Surrogate-model predictions for real and hypothetical materials (not first-principles results):

With ML-r²SCAN, we obtain for Mg5(BO3)3F (Pnma) an electron effective mass along the c axis of 0.47 m₀.